These calculated values have been blurred a little, so none is exact

Crystal & Space group & Case & Functional & Remark & Result \\
\hline
fcc Ir & - & vacancy-assisted diffusion of substitutional Mg on Ir sites & approximate DFT-r2SCAN & - & migration barrier (in all three dimensions) 2.68 eV \\
bcc W & - & vacancy-assisted diffusion of substitutional Cu on W sites & approximate DFT-r2SCAN & - & migration barrier (in all three dimensions) 2 eV \\
corundum Al$_2$O$_3$ & - & migration of the Ta interstitial, doubly positive, unpaired electrons: 1 & approximate DFT-HSE06 & - & migration barrier (along [0 0 1]) 2.44 eV \\
TiO2 & I41/amd & Zr migration by the vacancy mechanism, anatase, on Ti's site, paired with a vacancy of Ti, charge -4 & approximate DFT-HSE06 & The r2SCAN search in 96 sites also met a path whose top is at only about 2.0 eV & migration barrier (in all three dimensions) 3.1 eV \\